# Estimates from a network trained on simulations for possibly hypothetical materials

Compound  Space group  Case  Method  Remark  Result
strontium sulfate  Pnma, No. 62  N_{O}  ML-HSE06  further charges may be stable  transition level ε(0/-1) measured from the VBM 2.7 eV
monolayer WSe₂ with an amorphous TiO₁.₇₁N₀.₁₉ overlayer  -  -  ML-r2SCAN with hybrid band edges  a learned potential made the glass; this method failed a lab check  E_c(Ti₁O₁.₇₁N₀.₁₉) - E_c(WSe₂) -0.4 eV
TbBi3Se6  P21/m  -  ML-r2SCAN+rVV10  -  m_h* 1.0 m_0
(001) Sc₂RuZn surface  P4/mmm, No. 123  -  ML-r2SCAN  -  surface formation energy 1.3 J/m2
(101̄1) YCu₃O₆ surface  P6/mmm, No. 191  -  ML-r2SCAN  -  IP 6.0 eV
InF3  R-3c  -  ML-r2SCAN  -  electron effective mass m* 0.5 m_0
(111̄) La₈FeCu₂ surface  C2/m, No. 12  -  ML-r2SCAN  -  E_vac − E_F 2.7 eV
Pt₄Sn₅  P6₃/mmc, No. 194  -  ML-r2SCAN  -  formation energy -0.5 eV atom⁻¹
crystalline MoNbC₂ on top of amorphous HfO₂, with 2 interfacial O atoms per nm²  -  -  ML-r2SCAN  a learned potential made the glass; this method failed a lab check  eWF 5.2 eV
a-B–Al–O–N (34.3 at.% B, 10.8 at.% Al, 29.1 at.% O and 25.8 at.% N)  -  -  ML-r2SCAN with HSE06's shift  a learned potential made the glass; this method failed a lab check  estimated Tauc optical gap 5.0 eV
NiIn₂Sn₂As₅  Imm2, No. 44  neutral Va_{Ni}, Ni-rich  ML-r2SCAN  -  defect formation enthalpy ΔH_f 0.9 eV
(0001) CoScO₃ surface  R3c, No. 161  from the bulk band edges  ML-r2SCAN  -  IP 5.4 eV